Surrogate-model predictions

crystal; theory; remark; work of separation per unit area [J m⁻²]
HfB₂ (0001)/BiTi₈O₇ (010) interface; ML-estimated r2SCAN+rVV10; -; 3.49
P42/mnm CrO2(110) on C2/m HgCdO2(11-1); ML-estimated r2SCAN+rVV10; this method failed a lab check: work of separation; 1.22